Rough figures, taken from calculations and perturbed at random

baddeleyite-type HfO2, Y-on-Hf substitution with one Si atom in place of a host Hf atom as its nearest neighbour by approximate HSE06 (remark: the host may rearrange around Y_Hf(+1)) → binding energy (positive if they attract) (Fermi level at the host's own trapped hole's level) 0.69 eV
alpha-GaN, In_Ga-N_i complex by approximate HSE06 → binding energy of the 0 complex -0.27 eV
4H-SiC, B_C-P_C pair by approximate HSE06 → complex binding energy, B_C(-1) + P_C(+1) → B_C–P_C(0) 0.35 eV